# Neural-network predictions for materials that may not exist (not calculations)

ML-r2SCAN with HSE06's shift run on amorphous Hf18W11.5O70.5 (remark: a learned potential made the glass; this method failed a lab check) finished: estimated Tauc bandgap Eg = 4.16 eV